Machine-learning estimates, not calculations

P4/nmm BaHI (001) with a P4/nmm WO3 (001) overlayer | surrogate r2SCAN+rVV10 | W_sep 0.18 J/m²